1. a-SiO2/ZrO_x/a-HfO2 (3.6×10¹⁴ Zr atoms/cm² in the interlayer): ML-r²SCAN (remark: a learned potential made the glass; this method failed a lab check; the HfO2 is largely crystalline) threshold shift -0.091 V
2. CaAlVO5 (calcium aluminum vanadium oxide) (space group No. 20): ML-r²SCAN electronic permittivity 3.66